ML estimates (not calculations)

[ML-r2SCAN] BaSrCu2S3 in P21: bulk modulus K = 53 GPa
[ML-r2SCAN] glassy Fe55Zr17B28 (at.%) (remark: a learned potential made the glass; the modulus is about 15% above a fully relaxed glass's): tensile modulus = 162 GPa
[ML-r2SCAN] ScZr3C3N in P4/nmm, (101) surface: surface energy per unit area = 2.28 J/m²
[ML-r2SCAN+rVV10] BL SrHI (remark: this method failed a lab check): work of adhesion = 0.251 J/m²
[ML-r2SCAN+rVV10] Fe₃BiSb₄O₁₆ in R3̄c (remark: without LO-TO splitting): maximum zone-center phonon frequency (no LO-TO splitting) = 781 cm⁻¹
[ML-HSE06+SOC] interface of Cd₀.₃₁₂₅Zn₀.₆₈₇₅S with Ga₀.₉₃₇₅In₀.₀₆₂₅As (substrate: GaAs(110)) (remark: this method failed a lab check): Ev(Zn₀.₆₈₇₅Cd₀.₃₁₂₅S) - Ev(In₀.₀₆₂₅Ga₀.₉₃₇₅As) = -1.51 eV
[ML-r2SCAN+rVV10] Th8Ta3IrSe4 in Cmm2, neutral Ta vacancy, Ta-rich: formation energy E_f = 1.81 eV
[ML-r2SCAN] largely disordered Al3Be on amorphous Al2O3 with 2 O/nm² between them (remark: a learned potential made the glass; this method failed a lab check): gate electrode EWF = 3.51 eV
[ML-r2SCAN+rVV10 with HSE06 band edges] P4₂/m La₂Pd₂O₅(110)/Pnma AlO₂H(100) stack: Ev(La₂Pd₂O₅) - Ev(AlO₂H) = 2.57 eV
[an ML model of a dielectric-dependent hybrid+SOC] interface of β-AlGa₀.₅In₀.₅O₃ with β-Ga₁.₇₅In₀.₂₅O₃ (substrate: β-Ga₂O₃(2̄01)) (remark: this method failed a lab check): Ec(β-In₀.₂₅Ga₁.₇₅O₃) - Ec(β-AlIn₀.₅Ga₀.₅O₃) = -0.33 eV
[ML-r2SCAN] amorphous TaSiYOxNy (Ta:Si:Y = 38:37:25, O:N = 61:39) (remark: a learned potential made the glass): per-atom formation energy = -2.35 eV per atom
[ML-r2SCAN+rVV10] Ta(110) on PbF2(111) (fluorite structure) (remark: this method failed a lab check): interfacial work of separation = 1.57 J/m²